Neural-network predictions for known or invented materials:

ML-DFT-r2SCAN gives KIr6TaAs3 (P-6m2) a total magnetic moment per atom of 0.000 Bohr magnetons per atom.